Learned estimates of DFT results (not first-principles results).

Calculations on YBi3O6 in #47 with ML-hybrid DFT (HSE06) yield a predicted Eg of 2.4 eV.

With ML-hybrid DFT (HSE06), we obtain for SrGeF in R-3m a predicted Eg of 1.0 eV.